Calculated results with some random noise added

Within approximate HSE06, the N interstitial as a nearest neighbour of a single In atom replacing Ga in wurtzite GaN is found to have a (+2/+1) level measured from the valence band maximum of 0.54 eV. Within approximate HSE06, a missing Ga atom in β-Ga2O3 (remark: the host may rearrange around v_Ga(-2); v_Ga can rearrange into a lower defect) is found to have a position of the -2/-3 level above the VBM of 2.03 eV. Nitrogen on the oxygen site beside calcium replacing an aluminum atom in alpha-Al2O3 in R-3c was studied in approximate HSE06 (remark: the host may rearrange around Ca_Al–N_O(+2)), where its +2/0 thermodynamic level (from VBM) equals 1.99 eV. A vacancy left by a missing Zr atom with the Nb_Zr substitutional defect as its nearest neighbour in monoclinic ZrO2 was studied in approximate HSE06 (remark: the host may rearrange around Nb_Zr–v_Zr(+1); the host may rearrange around Nb_Zr–v_Zr(0)), where its transition level above valence band (+1/0) equals 1.44 eV. Within approximate HSE06, the nearest-neighbour configuration of Al occupying one Si site and one C atom in place of a host O atom in quartz (SiO2) in P3221 (remark: Al_Si–C_O(-1) is lower with its parts further apart; Al_Si–C_O(-3) has rearranged away from the named sites; Al_Si–C_O(-3) may not be converged) is found to have a thermodynamic -1/-3 level above the valence band of 6 eV. Within approximate HSE06, substitutional In on the Hf sublattice paired with substitutional Si on the Hf sublattice in monoclinic HfO2 (remark: some electrons of In_Hf–Si_Hf(-2) may be the host's own; some electrons of In_Hf–Si_Hf(-3) may be the host's own) is found to have a transition level above valence band (-2/-3) of 5.5 eV. A complex of a C_O substitution and Sc replacing a Hf atom in Hf0.5Zr0.5O2 in hafnia's polar orthorhombic form, with Hf and Zr in alternate (001) planes was studied in approximate HSE06 (remark: the host may rearrange around C_O–Sc_Hf(+3)), where its +3/+2 charge-state transition energy above the VBM equals 2.91 eV. A complex of Mg occupying one B site and a single C atom replacing B at nearest-neighbour separation in h-BN was studied in approximate HSE06, where its position of the +1/0 level above the VBM equals 1.16 eV. The first-neighbour pair formed by Al occupying one Si site and one O atom in place of a host C atom in 4H-SiC in P63mc was studied in approximate HSE06, where its position of the +1/0 level above the VBM equals 3.01 eV. Within approximate HSE06, substitutional W on the In site and a vacant Zn site on neighbouring sites in InGaZnO4 in P2/m (an ordered alloy) is found to have a thermodynamic +2/+1 level above the valence band of 0.44 eV. Within approximate HSE06, F on O's site next to N on O's site in rhombohedral LaAlO3 is found to have a E(+1/0) − E_VBM of 1.56 eV. Na on the Sn site paired with a missing O atom in tetragonal SnO was studied in approximate HSE06 (remark: at or just beyond a band edge in HSE06), where its ε(+1/-1) − E_V equals 0.81 eV. Within approximate HSE06, C on the S sublattice as a nearest neighbour of the Re-on-W substitution in bulk 2H-WS2 is found to have a ε(0/-1) referenced to the valence band edge of 1.23 eV. Within approximate HSE06, Na on the Ca site next to a F_i interstitial in fluorite CaF2 is found to have a 0/-1 level relative to the VBM of 1.4 eV. Within approximate HSE06, the La_Hf-La_Hf pair in zircon-type HfSiO4 is found to have a ε(+1/0) − E_V of 0.35 eV. The Be_C-Sn_C complex in diamond was studied in approximate HSE06, where its +1/0 ionization level above the VBM equals 0.15 eV. Within approximate HSE06, a vacancy left by a missing Si atom as a nearest neighbour of a single Ge atom replacing Si in β-Si3N4 (remark: Ge_Si–v_Si(-4) may not be converged; Ge_Si–v_Si can rearrange into a lower defect) is found to have a transition level above valence band (-2/-4) of 3.59 eV. N on O's site next to Na on Mg's site in MgO in Fm-3m was studied in approximate HSE06, where its 0/-1 ionization level above the VBM equals 1.71 eV. Within approximate HSE06, a vacant Se site and a single Re atom replacing W side by side in 2H-WSe2 in P63/mmc is found to have a transition level above valence band (0/-1) of 1.31 eV. The F_S-V_Mo pair in bulk 2H-MoS2 was studied in approximate HSE06, where its E(-1/-2) − E_VBM equals 1.07 eV. Within approximate HSE06, nitrogen in place of one oxygen atom paired with a H_i interstitial in cubic Sc2O3 (remark: N_O–H_i(+5) may not be converged) is found to have a +5/+3 thermodynamic level (from VBM) of 0.96 eV. S replacing an O atom in quartz-type GeO2 was studied in approximate HSE06 (remark: the host may rearrange around S_O(+2)), where its ε(+2/+1) above the valence band maximum equals 1.43 eV. Within approximate HSE06, the F_O-Sb_Sn complex in tetragonal rutile SnO2 (remark: at or just beyond a band edge in HSE06) is found to have a ε(+2/0) referenced to the valence band edge of 3.58 eV. A nearest-neighbor pair of N replacing a Si atom and In on the Si site in silicon was studied in approximate HSE06 (remark: at or just beyond a band edge in HSE06), where its energy of the 0/-1 transition above the valence band top equals 1.13 eV.